Estimates, from a fitted model

The tabulated ML-estimated indentation hardness of Li3Cu is 0.41 GPa.
In contrast, AgS₃SmSr has an ML-estimated nanoindentation hardness of 2.2 gigapascals.
Note that the room-temperature ML-estimated Vickers hardness of HfIr₂Mg is 9.3 GPa.